compound; symmetry; functional; remark; result
Mn4V3In6Fe3; No. 146; ML-r2SCAN; -; G 39.6 GPa
TbHo3AlPt6; No. 1; ML-r2SCAN+rVV10; -; G 45.2 GPa
MoIr3 on Ge(110); -; ML-r2SCAN with HSE06 band edges; this method failed a lab check; n-SBH 0.50 eV
amorphous SiO2/HfO2 gate stack with 75% Ga–25% Cs oxide dipole layer; -; ML-r2SCAN; "a learned potential made the glass; this method failed a lab check; the HfO2 is largely crystalline"; ΔVt -0.537 V